ML-r²SCAN predicts that SrCu<sub>4</sub>TiO<sub>17</sub>P<sub>4</sub> (P42<sub>1</sub>2, #90) (at 300 K) has a median phonon scattering time for heat-carrying modes of 6.8 ps.